Machine-learning estimates, not calculations

Calculations on Pd(i) in the +3 charge state in monoclinic HfO2 with estimated HSE06 yield a kinetic barrier to long-range diffusion of 3.67 eV. Calculations on interstitial Au atoms in the 0 charge state in SiGe, ordered as zinc blende (the real alloy is random) with surrogate HSE06 yield a migration enthalpy of 0.53 eV. With ML-predicted HSE06, we obtain for a vacancy of In next to interstitial Fe in cubic In2O3 a binding energy associated with v_In(-3) + Fe_i(+2) → v_In–Fe_i(-1) of 4.6 eV. With ML-HSE06, we obtain for a copper atom at an interstitial site beside zirconium in place of one yttrium atom in bixbyite Y2O3 a binding energy with pair and constituents neutral of 1.17 eV. Calculations on the Ti_Ge-W_Ge pair in α-quartz GeO2 with ML-estimated HSE06 yield a E_B (neutral) of 0.21 eV. Calculations on a complex of substitutional Nb on the Si site and Al occupying one Si site at nearest-neighbour separation in 4H-SiC with surrogate HSE06 (remark: shallow levels aren't counted) yield an energy of the 0/-1 transition above the valence band top of 2.26 eV. Calculations on the Y_Ti-Cu_i complex in anatase TiO2 with ML-HSE06 yield an energy lowering upon pairing, Y_Ti(-1) + Cu_i(+1) → Y_Ti–Cu_i(0) of 0.11 eV. With ML-predicted HSE06, we obtain for Ca in place of one Al atom paired with a Li_i interstitial in rhombohedral perovskite LaAlO3 (remark: shallow levels aren't counted) a (+2/+1) level measured from the valence band maximum of 0.38 eV. With ML-estimated r2SCAN, we obtain for the interstitial Mo atom in charge state 0 in orthorhombic Si2N2O a hopping barrier for long-range diffusion of 0.74 eV. With ML-HSE06, we obtain for Ga on O's site next to interstitial Co in ZrSiO4 (I41/amd) (remark: shallow levels aren't counted) a +2/+1 level, VBM-referenced of 2.71 eV. With ML-estimated HSE06, we obtain for a nearest-neighbor pair of a F_P substitution and an Ag_In substitution in zinc-blende InP a binding energy (positive if they attract) (Ag_In(-2) + F_P(+2) → Ag_In–F_P(0)) of 1.98 eV. Calculations on a Cl atom at an interstitial site beside As at a N site in wurtzite GaN (P63mc) with ML-predicted HSE06 yield a pair binding energy for a Fermi level at the valence band's top of 0.07 eV. With estimated HSE06, we obtain for the nearest-neighbour configuration of interstitial H and an extra Li atom between lattice sites in rutile SnO2 (P42/mnm) a neutral-state association energy of -0.24 eV. With estimated r2SCAN, we obtain for interstitial Ni in the +2 charge state in ZnSe (zinc-blende) an activation energy for migration of 0.53 eV. Calculations on substitutional I on the O sublattice paired with Y at a Zr site in HfZrO4 (Pc) (an ordered alloy) with ML-predicted HSE06 (remark: shallow levels aren't counted) yield a +6/+4 charge-state transition energy above the VBM of 0.5 eV. Calculations on Re substituting for Ca next to a single As atom replacing F in fluorite CaF2 with ML-estimated HSE06 (remark: shallow levels aren't counted) yield a transition level below conduction band (+2/+1) of 5.69 eV. Calculations on a complex of Se substituting for As and the Ga vacancy in zinc-blende GaAs (F-43m) with ML-HSE06 yield an energy lowering upon pairing, Se_As(+1) + v_Ga(-2) → Se_As–v_Ga(-1) of 1.17 eV. Calculations on the Cu_Al-Fe_Al pair in α-Al2O3 with ML-estimated HSE06 yield a complex binding energy, Cu_Al(-2) + Fe_Al(-1) → Cu_Al–Fe_Al(-3) of -0.65 eV. Calculations on vacancy-mediated Ta_Zn (V_Zn partner), q = 0 in ZnTe (F-43m) (zinc-blende) with surrogate r2SCAN yield an activation energy for migration of 1.5 eV. Calculations on Co interstitial in the +2 charge state in GaP (F-43m) (zinc-blende) with surrogate r2SCAN yield a migration barrier of 0.67 eV. With estimated r2SCAN, we obtain for He atom at an interstitial site [0] in zinc-blende AlAs a kinetic barrier to long-range diffusion of 0.82 eV. With ML-predicted r2SCAN, we obtain for the +2 state of Pt(i) in AlN (wurtzite) a kinetic barrier to long-range diffusion of 1.65 eV. Calculations on the As_O-Li_La complex in hexagonal La2O3 with ML-estimated HSE06 (remark: shallow levels aren't counted) yield a ε(-2/-3) referenced to the valence band edge of 3.23 eV. Calculations on Si in interstitial configuration, q = 0 in SrTiO3 (tetragonal) with ML-estimated HSE06 yield an activation energy for migration of 1.31 eV. With estimated HSE06, we obtain for Cr migration by the interstitial mechanism in C (Fd-3m) (diamond-cubic, charge +2) a hopping barrier for long-range diffusion of 2.42 eV. With ML-HSE06, we obtain for the Lu_Mo-V_S complex in 2H-MoS2 (P63/mmc) a binding energy of the -2 complex of -0.2 eV. Calculations on the Cu_Ga-Re_Ga pair in In0.5Ga0.5As, with In and Ga in alternate (001) planes (the real alloy is mostly random) with ML-predicted HSE06 (remark: shallow levels aren't counted) yield an energy of the 0/-1 transition above the valence band top of 0.56 eV. Calculations on Ge migration by the vacancy mechanism in ZnS (F-43m) (zinc-blende, on Zn's site, paired with a vacancy of Zn, charge -2) with estimated r2SCAN yield an energy barrier for diffusion (excluding formation) of 1.62 eV. With ML-predicted HSE06, we obtain for N on the O site paired with a O vacancy in charge state 0 in SiO2 (P3221) (α-quartz) an energy barrier for diffusion (excluding formation) of 4.69 eV. With estimated HSE06, we obtain for the O_N-Fe_i complex in β-Si3N4 a binding energy (positive if they attract) (between neutral defects) of 1.34 eV. Calculations on interstitial S atoms, q = 0 in CdTe (zinc-blende) with ML-predicted r2SCAN yield a long-range migration barrier of 0.63 eV. Calculations on the interstitial Ni atom in charge state +1 in HfSiO4 (zircon-type) with estimated r2SCAN yield an energy barrier for diffusion (excluding formation) of 0.35 eV.